Estimates, from a fitted model

For each compound: ML-estimated ε_0; ML-estimated heat conductivity [W/(m K)]; ML-estimated mean atomic volume [Å³ per atom]
NbS1.6Se0.4F [Pm-3m] is 28 1.95 20.1
Li2CsBr2Cl is 7.9 0.60 27.6
Dy2O7Pd2 [Fd-3m] is 14 4.95 11.75
BiNbO6Ti is 90 1.47 12.81
CaBF5 is 4.8 3.12 13.54
SnY2BaO6 is 18 2.59 14.31
Ge0.01P0.99 [Cmce] is 12 22.9 20.0
NbTiSmO6 is 34 2.05 12.49
Er2MnNiS6 [P21/c] is 18 1.42 18.82
ZnF3 is 6.6 4.31 12.13
NdAgS2O8 is 10 1.23 13.07
tellurium hexafluoride (TeF6) [P-3m1] is 4.0 1.92 15.17
MnCa2Si2S7 is 11 1.45 22.1
NdLaO3 [R-3c] is 29 2.33 16.00
Al2Si2O7 is 6.3 9.7 10.62
MnLaRbS4 is 12 0.99 25.8